Estimates for ideal, clean interfaces

Co2MnSn(100)/CdSnP2(110)
functional: ML-predicted r²SCAN+rVV10
remark: this method failed a lab check: work of separation
W_sep: 2.79 J/m^2

Mg(10-11)/Li2Se(111)
functional: ML-predicted r²SCAN+rVV10
remark: this method failed a lab check: work of separation
W_sep: 0.32 J/m^2

C2/m CoGe(001) on F-43m BN(100)
functional: ML-predicted r²SCAN+rVV10
remark: this method failed a lab check: work of separation
W_sep: 3.02 J/m^2

TaC(100)/Ti5Al2C3(0001)
functional: ML-predicted r²SCAN+rVV10
W_sep: 3.86 J/m^2

BaNb7O9(001)/YF3(010)
functional: ML-predicted r²SCAN+rVV10
remark: this method failed a lab check: work of separation
W_sep: 0.79 J/m^2

Nb3Te(100)/Zr(10-10)
functional: ML-predicted r²SCAN+rVV10
W_sep: 4.15 J/m^2

Ta2Si(211)/NaTmS2(10-14)
functional: ML-predicted r²SCAN+rVV10
remark: this method failed a lab check: work of separation
W_sep: 1.42 J/m^2

Im-3m Nb(100) on P63/mmc MnSb(10-10)
functional: ML-predicted r²SCAN+rVV10
W_sep: 2.91 J/m^2